formula	symmetry	system	theory	remark	result
Co3Bi2Te2	I213	-	ML-r2SCAN+rVV10	-	elastic shear modulus 32.7 GPa
barium scandium telluride (Ba2Sc2Te5)	#71	-	ML-r2SCAN+rVV10	-	bulk modulus K 38.3 GPa
amorphous Te61Co28Sr11 oxide	-	-	ML-r2SCAN with HSE06's shift	a learned potential made the glass; this method failed a lab check	predicted Tauc band gap 3.56 eV
GaN/Si0.6Nd0.4O1.8 interface	-	-	ML-r2SCAN with hybrid band edges	a learned potential made the glass; this method failed a lab check; 4f levels left out	barrier height for electrons going from GaN to Si0.6Nd0.4O1.8 2.96 eV
Li-Dy-Ir compound LiDy2Ir2	#71	-	ML-r2SCAN meta-GGA	-	bulk modulus K 107 GPa
IO8Pb3RuSr2	#9	-	ML-r2SCAN meta-GGA	-	predicted bandgap 0.73 eV
Sc2Ti5TaN8	I4/mmm	(001) surface	ML-r2SCAN meta-GGA	-	O adsorption energy (r2SCAN) -0.86 eV
ordered PaTl3Sn1.2Ge0.8Se6	#4	-	ML-r2SCAN+rVV10	-	hole effective mass 2.24 mₑ
CrNi14Si	Pmmm	(130) surface	ML-r2SCAN meta-GGA	-	WF 4.88 eV
zirconium gold carbide (Zr2AuC)	#194	-	ML-r2SCAN meta-GGA	-	ΔEf -0.76 eV atom⁻¹
barium zirconium molybdenum nitride (Ba2ZrMo2N6)	#166	-	ML-r2SCAN meta-GGA	-	electron band mass 0.87 mₑ
F-43m BP(100) on Pca21 ZrO2(100)	-	-	ML-r2SCAN+rVV10	this method failed a lab check	work per unit area to separate the interface into two free surfaces 2.32 J/m2